Approximate values from a learned model for known or invented materials (not calculations).

Calculations on Cs2SrP4O12 (I-4) with ML-HSE yield a predicted Eg of 7.4 eV. With ML-r²SCAN, we obtain for amorphous 36.4HfO2-27.8SiO2-28.9ZrO2-7Al2O3 (mol%) (remark: a learned potential made the glass) a static relative permittivity of 13. With ML-r2SCAN+rVV10 with HSE06 band edges, we obtain for 1L-SnO/Nb2CS2 (remark: this method failed a lab check) a φBn of 3.1 eV. Calculations on the point defect V_{Ag} in AgScS2 (I-42d) with ML-r2SCAN+rVV10 with HSE06 band edges (remark: further charges may be stable) yield a (0/-) thermodynamic transition level above the valence band edge of 0.3 eV.